1. orthorhombic Mg₂SnO₄ (magnesium orthostannate) (Imma, No. 74), Sn/Mg site exchange, charge: 0: ML-DFT (r2SCAN) energy to exchange two nearby atoms 1.08 eV
2. orthorhombic ZnGaNOF₆ (Pnma, No. 62): ML-r²SCAN+rVV10 bulk modulus 51.3 GPa
3. orthorhombic Ca₁₅Th₃Al₂₂ (010) surface (Cmmm, No. 65): ML-DFT (r2SCAN) work function 2.73 eV
4. cubic Fr₂NaAcBr₆ (211) surface (Fm3̄m, No. 225): ML-r²SCAN+rVV10 ionization potential 6.31 eV